Surrogate-model predictions

Compound & Functional & Remark & Result \\
\hline
Fm-3m ScSe(100) on P-4m2 AlGaAs2(112) [zincblende (110)] & surrogate r2SCAN+rVV10 & this method failed a lab check: work of separation & ideal work of separation (W_sep) 0.86 J/m^2 \\
tetragonal WSi₂ (101)/monoclinic Al₂O₃ (100) stack & surrogate r2SCAN+rVV10 & this method failed a lab check: work of separation & ideal work of separation (W_sep) 0.32 J/m^2 \\
L12 Ni₃Si (111)/cubic ScAl₃ (111) stack & surrogate r2SCAN+rVV10 & - & ideal work of separation (W_sep) 3.54 J/m^2 \\
hexagonal NbB₂ (0001)/L21 Co₂FeAl (111) stack & surrogate r2SCAN+rVV10 & - & ideal work of separation (W_sep) 5.3 J/m^2 \\
α-Al (100)/cubic YMg (111) stack & surrogate r2SCAN+rVV10 & - & ideal work of separation (W_sep) 2.33 J/m^2 \\
Pnma Nb2C(011) on I-42d MgGeAs2(100) & surrogate r2SCAN+rVV10 & this method failed a lab check: work of separation & ideal work of separation (W_sep) 2.63 J/m^2 \\
6H SiC (0001)A/trigonal ZrS₂ (0001) stack & surrogate r2SCAN+rVV10 & - & ideal work of separation (W_sep) 0.91 J/m^2 \\
Na (110) on NaF (110) & surrogate r2SCAN+rVV10 & this method failed a lab check: a work of adhesion's change between two substrates & separation work 0.42 J/m^2 \\
hexagonal La (0001)/rhombohedral MoS₂ (0001) stack & surrogate r2SCAN+rVV10 & this method failed a lab check: work of separation & ideal work of separation (W_sep) 1.32 J/m^2 \\
cubic LiZn (100)/spinel ZnRh₂O₄ (100) stack & surrogate r2SCAN+rVV10 & this method failed a lab check: work of separation & ideal work of separation (W_sep) 3.56 J/m^2 \\
orthorhombic Pt₂Ge₃ (201)/L21 Co₂FeSi (111) stack & surrogate r2SCAN+rVV10 & - & ideal work of separation (W_sep) 3.52 J/m^2 \\
cubic ScSb (100)/cubic Cu₃NbSe₄ (100) stack & surrogate r2SCAN+rVV10 & this method failed a lab check: work of separation & ideal work of separation (W_sep) 0.99 J/m^2 \\
I4/m Zr5Te4(100) on Cc Ga2Se3(010) & surrogate r2SCAN+rVV10 & this method failed a lab check: work of separation & ideal work of separation (W_sep) 1.14 J/m^2 \\
P4/mmm FePt(101) on Ibam V6Si5(110) & surrogate r2SCAN+rVV10 & - & ideal work of separation (W_sep) 4.09 J/m^2 \\
monoclinic Ni₃Sn₄ (001)/tetragonal Sr₂Nb₅O₉ (001) stack & surrogate r2SCAN+rVV10 & - & ideal work of separation (W_sep) 1.15 J/m^2 \\
TaN (112̄0) [P6̄2m]/L21 Co₂MnGe (100) stack & surrogate r2SCAN+rVV10 & - & ideal work of separation (W_sep) 3.16 J/m^2 \\
D8m V₅Si₃ (101)/rhombohedral RhF₃ (011̄2) stack & surrogate r2SCAN+rVV10 & this method failed a lab check: work of separation & ideal work of separation (W_sep) 3.31 J/m^2 \\
orthorhombic Cu₃Ge (100)/monoclinic Ti₈Se₃ (201̄) stack & surrogate r2SCAN+rVV10 & - & ideal work of separation (W_sep) 3.65 J/m^2 \\
B20 PdGa (100)/cubic Pd₃Sn (100) stack & surrogate r2SCAN+rVV10 & - & ideal work of separation (W_sep) 3.2 J/m^2 \\
cubic ZnS (110)/hexagonal MoTe₂ (0001) stack & surrogate r2SCAN+rVV10 & - & ideal work of separation (W_sep) 0.27 J/m^2 \\
bcc Cs (100)/orthorhombic ZrSi (010) stack & surrogate r2SCAN+rVV10 & - & ideal work of separation (W_sep) 0.77 J/m^2 \\
orthorhombic BaZnOS (110)/tetragonal ScPO₄ (100) stack & surrogate r2SCAN+rVV10 & - & ideal work of separation (W_sep) 1.01 J/m^2 \\
cubic HfW₂ (100)/monoclinic HfS₃ (001) stack & surrogate r2SCAN+rVV10 & this method failed a lab check: work of separation & ideal work of separation (W_sep) 2.84 J/m^2 \\
Cd(0001) on LaGaO3(120) (orthorhombic perovskite structure) & surrogate r2SCAN+rVV10 & this method failed a lab check: a work of adhesion's change between two substrates & separation work 0.6 J/m^2 \\
orthorhombic CaNb₂O₄ (010)/rhombohedral CaPtF₆ (112̄0) stack & surrogate r2SCAN+rVV10 & - & ideal work of separation (W_sep) 2.97 J/m^2 \\
perovskite LaLuO₃ (001)/β-KBiS₂ (101̄4) stack & surrogate r2SCAN+rVV10 & - & ideal work of separation (W_sep) 0.65 J/m^2 \\
P6/mmm LaGa2(10-12) on Pm-3m BaSnO3(100) & surrogate r2SCAN+rVV10 & this method failed a lab check: work of separation & ideal work of separation (W_sep) 2.74 J/m^2 \\
Pm-3m BaNbO3(110) on P63mc ZnO(11-20) & surrogate r2SCAN+rVV10 & this method failed a lab check: work of separation & ideal work of separation (W_sep) 1.53 J/m^2 \\
cubic V₃Sb (110)/antifluorite Na₂O (110) stack & surrogate r2SCAN+rVV10 & this method failed a lab check: work of separation & ideal work of separation (W_sep) 2.47 J/m^2 \\
hexagonal Ti (0001)/L12 ScRh₃ (110) stack & surrogate r2SCAN+rVV10 & - & ideal work of separation (W_sep) 5.67 J/m^2 \\
tetragonal TiAlN₂ (110) [rock salt (100)]/cubic CdS (100) stack & surrogate r2SCAN+rVV10 & this method failed a lab check: work of separation & ideal work of separation (W_sep) 1.08 J/m^2 \\
cubic LaH₂ (111)/C40 TaGe₂ (101̄1) stack & surrogate r2SCAN+rVV10 & - & ideal work of separation (W_sep) 2.2 J/m^2 \\